Neural-network predictions (not calculations):

Crystal & Functional & Remark & Estimated band gap energy by the Tauc method [eV] \\
\hline
a-Hf$_{0.84}$Si$_{0.16}$O$_{1.56}$N$_{0.3}$ & ML-r2SCAN with HSE06's shift & a learned potential made the glass; this method failed a lab check & 4.30 \\
a-HfO$_2$-Al$_2$O$_3$-TiO$_2$ (molar ratio 68.7:22.7:8.6) & ML-r2SCAN with HSE06's shift & a learned potential made the glass; this method failed a lab check & 4.41 \\